1. Ca2PtIr2S6 (C2/m): ML-r²SCAN estimated band gap Eg 0.94 eV
2. RbGdMgTe3 (Cmcm), Te vacancy: an ML model of the study of a defect (r²SCAN+rVV10, against HSE06's band edges) (remark: further charges may be stable) ΔHf of the defect at EF = E_VBM + Eg/2 in its most favorable growth limit 1.46 eV